{"compound": "monolayer WSi2N4 on IrO2(110)", "method": "ML-r2SCAN+rVV10 with HSE06 band edges", "remark": "this method failed a lab check", "n-type barrier height [eV]": 2.2}
{"compound": "Ca2CdTe3Pd3O18", "space_group": "P312, no. 149", "method": "ML-DFT (r2SCAN)", "electronic contribution to the dielectric constant from r2SCAN": 4.8}
{"compound": "Y3MgAgAu2Ba2", "space_group": "R-3m", "method": "ML-DFT (r2SCAN)", "shear modulus [GPa]": 13}
{"compound": "YMg7In9Ga5", "space_group": "P4/mmm", "system": "(100) surface", "method": "ML-DFT (r2SCAN)", "workfunction [eV]": 4.0}
{"compound": "ML MoSe2 in contact with HfN (100)", "method": "ML-r2SCAN+rVV10 with HSE06 band edges", "remark": "this method failed a lab check", "n-type barrier height [eV]": 0.4}
{"compound": "BaSc4O6", "space_group": "Cmcm", "method": "ML-DFT (r2SCAN)", "formation energy from the elements [eV atom⁻¹]": -3.4}
{"compound": "TlSiAgSeO6", "space_group": "Cmmm, no. 65", "system": "Va_O, optimal growth conditions for forming the defect", "method": "ML-r2SCAN with HSE06 band edges", "remark": "further charges may be stable", "formation energy ΔEf with the Fermi level at the center of the bandgap [eV]": 1.3}
{"compound": "Au3NbTe4", "space_group": "P-43m, no. 215", "system": "Th_Au", "method": "ML-hybrid DFT (HSE06)", "remark": "further charges may be stable", "(0/+) CTL above the VBM [eV]": 0.9}
{"compound": "O2SrCaPd", "space_group": "Pmm2, no. 25", "method": "ML-DFT (r2SCAN)", "estimated Eg [eV]": 0.3}
{"compound": "Na2Tm2US6", "space_group": "C2/m, no. 12", "method": "ML-DFT (r2SCAN)", "electronic contribution to the dielectric constant": 4.8}
{"compound": "CdRuO4", "space_group": "P2/c", "system": "Cd migration by the vacancy mechanism, charge: 2, path: the easiest", "method": "ML-r2SCAN on a learned potential's paths", "activation barrier for hopping [eV]": 1.1}
{"compound": "Sc5Mg3In", "space_group": "P6_3/mcm, no. 193", "system": "(10-10) surface", "method": "ML-DFT (r2SCAN)", "surface energy γ [J/m²]": 1.1}
{"compound": "Zn2ZrTaMnC3", "space_group": "Pmm2, no. 25", "system": "(102) surface", "method": "ML-DFT (r2SCAN)", "surface energy γ [J/m²]": 1.6}
{"compound": "TeO3", "space_group": "R3, no. 146", "method": "ML-r2SCAN+rVV10", "bulk modulus [GPa]": 97}
{"compound": "YCO", "space_group": "C2/m, no. 12", "method": "ML-DFT (r2SCAN)", "static dielectric constant ε0": 12}
{"compound": "BiVO4", "space_group": "P2_1/c, no. 14", "system": "Cl_O", "method": "ML-r2SCAN with HSE06 band edges", "remark": "further charges may be stable", "(0/+) CTL above the VBM [eV]": 2.6}